Surrogate-model predictions

{"formula": "rhombohedral LaAlO3", "sg": "R-3c", "case": "Hf_Al-P_O complex", "xc": "estimated HSE06", "Fermi-level-dependent binding energy at mid-gap [eV]": 0.28}